Predictions of a model fitted to DFT (not first-principles results).

## Al4Si3 in P-4m2, neutral Si vacancy, Si-rich
ML-r2SCAN results
defect formation energy: 1.92 eV

## Ba2IrPd in P-3m1, No. 164, neutral vacant Ba site, Ba-rich
ML-r2SCAN+rVV10 results
defect formation energy: 2.44 eV

## SiSc4As6 in Cmcm, No. 63, neutral vacant As site, As-rich
ML-r2SCAN results
defect formation energy: 0.83 eV

## Zr3Bi2Se in P-3m1, No. 164, neutral vacant Se site, Se-rich
ML-r2SCAN+rVV10 results
defect formation energy: 3.87 eV

## Zn7V2O12 in C2/c, neutral O vacancy, O-rich
ML-r2SCAN results
defect formation energy: 3.74 eV

## Sc2GaCa4 in Fd-3m, No. 227, neutral vacant Ca site, Ca-rich
ML-r2SCAN results
defect formation energy: 0.95 eV

## Ba7In2Se6H8 in C2/m, No. 12, neutral vacant H site, H-rich
ML-r2SCAN results
defect formation energy: 1.03 eV

## La3Pt2Pd2As4 in C2/m, No. 12, neutral vacant La site, La-rich
ML-r2SCAN results
defect formation energy: 5.14 eV

## CuZnTi4N3 in P3m1, No. 156, neutral vacant N site, N-rich
ML-r2SCAN results
defect formation energy: 3.63 eV

## RaCu2S2 in I4/mmm, neutral S vacancy, S-rich
ML-HSE06+D3 results
defect formation energy: 3.14 eV

## HgMg2SrO4 in I-4, No. 82, neutral vacant Mg site, Mg-rich
ML-r2SCAN results
defect formation energy: 8.21 eV

## Gd2Mg3Si3O12 in I41/acd, neutral O vacancy, O-rich
ML-r2SCAN results
defect formation energy: 6.38 eV

## MoReS3Cl in P-1, No. 2, neutral vacant Cl site, Cl-rich
ML-r2SCAN results
defect formation energy: 3.28 eV

## MnFe4Sc2P in I4/mcm, neutral Fe vacancy, Fe-rich
ML-r2SCAN results
defect formation energy: 1.26 eV

## Sr3Mn2O8 in R-3m, No. 166, neutral vacant Sr site, Sr-rich
ML-r2SCAN+U results
defect formation energy: 8.16 eV

## Tl3AlSe3 in R3m, No. 160, neutral vacant Se site, Se-rich
ML-r2SCAN results
defect formation energy: 2.60 eV